Ca2YNi2 (P21/m); ML-r²SCAN; interband imaginary permittivity ε″ at 2 eV: 14.0
CrMnRhGe (F-43m); ML-r²SCAN; interband imaginary permittivity ε″ at 2 eV: 17.5
Y2Ni3Sn5 (Cmc21); ML-r²SCAN; interband imaginary permittivity ε″ at 2 eV: 22.6
Sr2CaLaZn2In2 (I4/mmm); ML-r²SCAN; interband imaginary permittivity ε″ at 2 eV: 17.0
Ba2Cu6P3 (P-62m); ML-r²SCAN; interband imaginary permittivity ε″ at 2 eV: 12.6
Y6MgRh2 (Immm); ML-r²SCAN; interband imaginary permittivity ε″ at 2 eV: 17.9
Ni5SiZn3 (P-62m); ML-r²SCAN; interband imaginary permittivity ε″ at 2 eV: 13.6
Al8Au2In3 (Cmce); ML-r²SCAN; interband imaginary permittivity ε″ at 2 eV: 34.0
YCo2Ge (P63/mmc); ML-r²SCAN; interband imaginary permittivity ε″ at 2 eV: 15.4
Rh2Sb (C2/m); ML-r²SCAN; interband imaginary permittivity ε″ at 2 eV: 23.6
In21Si4Ag3Te8 (Pmm2); ML-r2SCAN+rVV10; interband imaginary permittivity ε″ at 2 eV: 25.2
Cr2RuN (R-3); ML-r²SCAN; interband imaginary permittivity ε″ at 2 eV: 33.0
Sr2Zn4CuAgSn2 (Cmcm); ML-r²SCAN; interband imaginary permittivity ε″ at 2 eV: 19.4
Pt3RhAu2Al3 (P-62m); ML-r²SCAN; interband imaginary permittivity ε″ at 2 eV: 18.6
Fe2ZnSn4 (R-3m); ML-r²SCAN; interband imaginary permittivity ε″ at 2 eV: 24.4
Ba5HfSi3Ag (P4/mmm); ML-r²SCAN; interband imaginary permittivity ε″ at 2 eV: 12.8